* V2AlC on GaN(10-10): ML-r²SCAN with HSE06 band edges (remark: this method failed a lab check) barrier height Φ_Bn 0.7 eV
* CuSe2 on InP(001): ML-r²SCAN with HSE06 band edges (remark: this method failed a lab check) barrier height Φ_Bn 0.4 eV
* V3Pt/Si(110) interface: ML-r²SCAN with HSE06 band edges (remark: this method failed a lab check) barrier height Φ_Bn 0.5 eV
* BeCu/β-Ga2O3(001) interface: ML-r²SCAN with HSE06 band edges (remark: this method failed a lab check) barrier height Φ_Bn 0.0 eV